ML estimates:

Calculations on a W2C (010)/CuGaS2 (110) stack with ML-r²SCAN+rVV10 (remark: this method failed a lab check) yield a work per unit area to separate the interface into two free surfaces of 2.49 J/m².

With ML-r2SCAN meta-GGA, we obtain for MgBa2S2F2 (P-4m2) (at 300 K) an isotopically pure κph of 4.3 W/m·K.

With ML-r²SCAN with HSE06's shift, we obtain for glassy HfO2-TeO2-Al2O3-ZrO2 (molar ratio 57.3:24.9:8.1:9.7) (remark: a learned potential made the glass; this method failed a lab check) an estimated E_Tauc of 4.25 eV.

With ML-r2SCAN meta-GGA, we obtain for sodium potassium titanium oxide (Na5KTi2O7) (Pc) a bulk modulus K of 51.2 GPa.